Estimated by a model fitted to DFT

Compound, Theory, Remark, Result
MgPd(110) (Pm-3m) on top of Nb(110) (Im-3m), ML-predicted r2SCAN+rVV10, -, work of separation (WoS) 2.95 J/m2
I-42d SiO2(100) on Fm-3m NiO(100), ML-predicted r2SCAN+rVV10, -, work of separation (WoS) 1.44 J/m2
Al(111) (Fm-3m) on top of Y3Ge5(010) (Fdd2), ML-predicted r2SCAN+rVV10, -, work of separation (WoS) 1.52 J/m2
F-43m NiMnSb(111) on Pm-3m YPt3(110), ML-predicted r2SCAN+rVV10, -, work of separation (WoS) 4.23 J/m2
Pt(110) (Fm-3m) on top of Y2Si2O7(110) (C2/m), ML-predicted r2SCAN+rVV10, this method failed a lab check: work of separation, work of separation (WoS) 1.4 J/m2
ZrTe5(010) (Cmcm) on top of PdHg(110) (P4/mmm), ML-predicted r2SCAN+rVV10, -, work of separation (WoS) 0.66 J/m2
Zr2InN(0001) (P63/mmc) on top of BN(111)A (F-43m), ML-predicted r2SCAN+rVV10, this method failed a lab check: work of separation, work of separation (WoS) 4.05 J/m2
Ca-terminated CaTiO3(010) covered by Pt(001), ML-predicted r2SCAN+rVV10, this method failed a lab check: a work of adhesion's change between two substrates, interfacial cleavage energy 1.28 J/m2